Task: estimate the ML-r²SCAN+rVV10 result for Al2Se5 in Cc.
Answer: maximum phonon frequency 443 cm^-1

Q: What does ML-r²SCAN+rVV10 give for tetragonal silver gallium sulfide (101) with a tetragonal InGaP$_2$(001) [zincblende (100)] overlayer?
A: The interfacial dipole is -0.4 eV.